the Zn$_2$CaSr$_2$(2 0 1) surface (No. 127) was studied in ML-r2SCAN meta-GGA, where its γ$_{surf}$ equals 0.54 J/m². V$_\text{S}$ (q = 0) in CaGe$_2$S$_4$ (No. 62) (S-rich limit) was studied in ML-r²SCAN+rVV10, where its formation enthalpy equals 1.71 eV. Within ML-r2SCAN meta-GGA, crystalline ScTaC$_2$ on an a-Al$_2$O$_3$ substrate (remark: a learned potential made the glass; this method failed a lab check) is found to have an effective metal work function of 4.37 eV. Within ML-r2SCAN meta-GGA, a-Ba$_{36.4}$Ge$_6$B$_{3.7}$O$_{53.9}$ (remark: a learned potential made the glass) is found to have a static relative permittivity ε$_r$ of 15.9.